Crystal; Space group; Method; Splitting between the top valence band and the next same-spin band [eV]
ZnMo2O5; P-1; ML-r2SCAN meta-GGA; 0.06